* rhombohedral TcNiF₆ in R3̄: ML-r2SCAN+U distance to the next valence band of its spin 0.008 eV
* Ba2NbIrO6 in I4/m: ML-DFT (r2SCAN) distance to the next valence band of its spin 0.011 eV
* CePaSe4 in I41/amd: ML-DFT (r2SCAN) distance to the next valence band of its spin 0.021 eV
* V6BeBr10 in P-1: ML-r2SCAN+rVV10 distance to the next valence band of its spin 0.011 eV